Machine-learning estimates, not calculations

Formula & Theory & Remark & Result \\
\hline
cubic cobalt aluminide (110)/hcp thallium(10-10) interface & ML-estimated r2SCAN+rVV10 & - & work of separation (WoS) 1.63 J/m^2 \\
cubic scandium monoselenide (100)/cubic FeNi3(100) interface & ML-estimated r2SCAN+rVV10 & - & work of separation (WoS) 2.53 J/m^2 \\
cubic ScPd3(100)/hexagonal ruthenium(10-10) interface & ML-estimated r2SCAN+rVV10 & - & work of separation (WoS) 4.42 J/m^2 \\
Fm-3m NdSe(100) on Fm-3m BaSe(100) & ML-estimated r2SCAN+rVV10 & this method failed a lab check: work of separation & work of separation (WoS) 0.49 J/m^2 \\
hexagonal aluminum diboride (0001)/hexagonal Hf5Ge3(0001) interface & ML-estimated r2SCAN+rVV10 & - & work of separation (WoS) 3.57 J/m^2 \\
cubic silver chloride (100)/rhombohedral antimony triiodide (0001) interface & ML-estimated r2SCAN+rVV10 & - & work of separation (WoS) 0.37 J/m^2 \\
γ′-Cu3Al(001)/hexagonal Nb2AlC(0001) interface & ML-estimated r2SCAN+rVV10 & - & work of separation (WoS) 4.17 J/m^2 \\
titanium disilicide (001) (Cmcm)/trigonal Ag2BaS2(10-11) interface & ML-estimated r2SCAN+rVV10 & this method failed a lab check: work of separation & work of separation (WoS) 0.97 J/m^2 \\
orthorhombic V3B4(110)/orthorhombic vanadium monoboride (010) interface & ML-estimated r2SCAN+rVV10 & - & work of separation (WoS) 5.57 J/m^2 \\
monoclinic tantalum diantimonide (10-1)/cubic ZrRh3(111) interface & ML-estimated r2SCAN+rVV10 & - & work of separation (WoS) 2.59 J/m^2 \\
tetragonal yttrium disilicide (001)/rhombohedral LaCuO2(01-12) interface & ML-estimated r2SCAN+rVV10 & this method failed a lab check: work of separation & work of separation (WoS) 1.18 J/m^2 \\
Pm-3n W(111) on Cmcm HfSi2(010) & ML-estimated r2SCAN+rVV10 & - & work of separation (WoS) 4.91 J/m^2 \\
fcc copper(111)/cubic LaPb3(111) interface & ML-estimated r2SCAN+rVV10 & - & work of separation (WoS) 2.04 J/m^2 \\
Fm-3m InTe(111) on I-42d CuAlS2(110) & ML-estimated r2SCAN+rVV10 & this method failed a lab check: work of separation & work of separation (WoS) 0.61 J/m^2 \\
Pm-3m K3OI(100) on I4/mmm Sr2TiO4(001) & ML-estimated r2SCAN+rVV10 & - & work of separation (WoS) 1.03 J/m^2 \\
hexagonal manganese antimonide (10-10)/tetragonal Nb5Se4(100) interface & ML-estimated r2SCAN+rVV10 & - & work of separation (WoS) 0.98 J/m^2 \\
cubic aluminum arsenide (111)B/trigonal Ge2As2Te5(0001) interface & ML-estimated r2SCAN+rVV10 & - & work of separation (WoS) 0.65 J/m^2 \\
beryllium(0001)/δ-MoN-structured molybdenum mononitride (0001) & ML-estimated r2SCAN+rVV10 & this method has passed no lab check, and failed one on pairs that react & interfacial cleavage energy 3.68 J/m^2 \\
Pmmn Ag3Sn(100) on Cmcm BaZnOS(110) & ML-estimated r2SCAN+rVV10 & this method failed a lab check: work of separation & work of separation (WoS) 0.92 J/m^2 \\
F-43m GaAs(100) on I-4 ZnAl2Se4(001) & ML-estimated r2SCAN+rVV10 & - & work of separation (WoS) 1.84 J/m^2 \\
orthorhombic LaRh(010)/cubic Ni3Ge(100) interface & ML-estimated r2SCAN+rVV10 & - & work of separation (WoS) 3.11 J/m^2 \\
chalcopyrite magnesium germanium phosphide (001)/trigonal CaCd2Sb2(0001) interface & ML-estimated r2SCAN+rVV10 & - & work of separation (WoS) 0.91 J/m^2 \\
cubic gallium arsenide (100)/tetragonal strontium peroxide (001) interface & ML-estimated r2SCAN+rVV10 & - & work of separation (WoS) 0.57 J/m^2 \\
Fdd2 TiP2S6(100) on I4/mcm BaTe2(101) & ML-estimated r2SCAN+rVV10 & - & work of separation (WoS) 0.28 J/m^2 \\